Machine-learning estimates, not calculations

Q: What does estimated r²SCAN+rVV10 give for Xe(111)/ZrS2(0001)?
A: The work of separation is 0.1 J/m².

Q: What does estimated r²SCAN+rVV10 give for P63/mmc Cr2AlC(0001) on Im-3m K(111)?
A: The work of separation is 1.1 J/m².

Task: estimate the estimated r²SCAN+rVV10 result for Ga(010) on CaMoO4(112) (scheelite structure) (remark: this method failed a lab check: a work of adhesion's change between two substrates).
Answer: work of separation 0.6 J/m²

Q: What does estimated r²SCAN+rVV10 give for NiGe(101)/CoSi(110)?
A: The work of separation is 3 J/m².

Q: What does estimated r²SCAN+rVV10 give for a NiAl(110) coating on BiOCl(001) (remark: this method failed a lab check: a work of adhesion's change between two substrates)?
A: The work of separation is 0.3 J/m².

Task: estimate the estimated r²SCAN+rVV10 result for BaMg2As2(10-11)/LuNiSb(100).
Answer: work of separation 1.2 J/m²

Q: What does estimated r²SCAN+rVV10 give for a Ni(111) coating on MoB2(10−14) (remark: this method has passed no lab check, and failed one on pairs that react)?
A: The work of separation is 3.9 J/m².

Q: What does estimated r²SCAN+rVV10 give for fcc Co(110)/Li2Te(110) (remark: this method failed a lab check: work of separation)?
A: The work of separation is 1.2 J/m².

Task: estimate the estimated r²SCAN+rVV10 result for YCo5(0001)/ZrIr3(111).
Answer: work of separation 4.6 J/m²

Task: estimate the estimated r²SCAN+rVV10 result for Fm-3m Cs2SnCl6(111) on I4/mcm RbN3(100).
Answer: work of separation 0.3 J/m²

Q: What does estimated r²SCAN+rVV10 give for CoF2(100)/SrTe(100)?
A: The work of separation is 0.9 J/m².

Task: estimate the estimated r²SCAN+rVV10 result for an Ir(001) coating on Mo2B(101) (remark: this method has passed no lab check, and failed one on pairs that react).
Answer: work of separation 6 J/m²

Q: What does estimated r²SCAN+rVV10 give for PtGe(001)/LaGa2(0001)?
A: The work of separation is 2.7 J/m².

Task: estimate the estimated r²SCAN+rVV10 result for P63/mmc CaIn2P2(0001) on F-43m ZnSe(111)B.
Answer: work of separation 1.1 J/m²

Task: estimate the estimated r²SCAN+rVV10 result for Nb2AlC(0001)/Nb2GaC(0001).
Answer: work of separation 5.8 J/m²

Q: What does estimated r²SCAN+rVV10 give for Nb(111)/YGa2(0001)?
A: The work of separation is 3.2 J/m².